## AlF6Zn (R-3)
ML-r2SCAN+rVV10 results
bulk modulus: 44.6 GPa

## GaMnRhTa (F-43m)
ML-r2SCAN meta-GGA results
bulk modulus: 245 GPa

## Mg3Mn14Ga3N13 (P-3m1)
ML-DFT (PBEsol) results
bulk modulus: 200 GPa

## CoO4SiSr (P63)
ML-r2SCAN+U results
bulk modulus: 86 GPa